Machine-learning estimates for known or invented materials:

Calculations on K2Al2Ni3Se4S3 (No. 2) (for T = 300 K) with ML-r2SCAN+rVV10 yield a heat capacity weighted anharmonic linewidth percent of frequency of 2.9. With ML-r2SCAN, we obtain for Cu2RuPt3Ge4 (copper ruthenium platinum germanide) (No. 115) a highest plasma frequency of 4.5 eV. Calculations on In2CuSiS6 (P21/c) with ML-r2SCAN+rVV10 yield a magnetisation of 0.01 T. Calculations on Ca2ScF7 (calcium scandium fluoride) (No. 14) with ML-r2SCAN yield a highest phonon frequency of 566 cm-1.